Machine-learning estimates, not calculations

ML-r²SCAN+rVV10 gives cubic ScSb(100) grown on cubic Mo₃Ge(110) a work of separation of 2.52 J m-2.
ML-r²SCAN+rVV10 predicts that CsCl-type TmTl(110) grown on rhombohedral LaCuO₃(112̄0) has a work of separation of 4.44 J m-2.
ML-r²SCAN+rVV10 predicts that P63/mmc Li3As(10-11) on P3121 B2O3(01-11) has a work of separation of 0.99 J m-2.
ML-r²SCAN+rVV10 predicts that P-31m Ta2N(10-10) on I-42m NiSi3P4(102) (remark: this method failed a lab check: work of separation) has a work of separation of 2.81 J m-2.
ML-r²SCAN+rVV10 gives fcc Al(111) grown on orthorhombic Ag₂BaSnS₄(100) (remark: this method failed a lab check: work of separation) a work of separation of 0.86 J m-2.
ML-r²SCAN+rVV10 predicts that α-MoGe₂(001) grown on orthorhombic Ni₃B(001) has a work of separation of 4.1 J m-2.
ML-r²SCAN+rVV10 gives cubic TaN(100) grown on orthorhombic SrSn(111) a work of separation of 1.13 J m-2.
ML-r²SCAN+rVV10 predicts that TiO₂(112) (I4₁/amd) grown on orthorhombic SrH₂(100) has a work of separation of 1.48 J m-2.